Machine-learning estimates, not calculations

crystal & functional & remark & ideal work of separation [J/m2] \\
\hline
4H SiC(0001)A on R-3m RbLaO2(0001) & surrogate r2SCAN+rVV10 & - & 0.39 \\
P6/mmm YB2(10-11) on P4/mbm YB4(001) & surrogate r2SCAN+rVV10 & - & 4.09 \\
Fm-3m Al(111) on P63/mmc MnSb(10-11) & surrogate r2SCAN+rVV10 & - & 1.85 \\
film of Co(0001) on rhombohedral MoB2-structured MoB2(10−14) & surrogate r2SCAN+rVV10 & this method has passed no lab check, and failed one on pairs that react & 3.96 \\
Bi(0001) (R-3m)/MnPt(110) (P4/mmm) interface & surrogate r2SCAN+rVV10 & - & 1.41 \\
Cu(111) on PtSi(111) (MnP structure) & surrogate r2SCAN+rVV10 & this method has passed no lab check, and failed one on pairs that react & 2.74 \\
Fd-3m LaNi2(111) on Pm-3m SrMnO3(111) & surrogate r2SCAN+rVV10 & this method failed a lab check: work of separation & 3.54 \\
Fe2B(101) (I4/mcm)/LaNbO4(110) (C2/c) interface & surrogate r2SCAN+rVV10 & this method failed a lab check: work of separation & 1.07 \\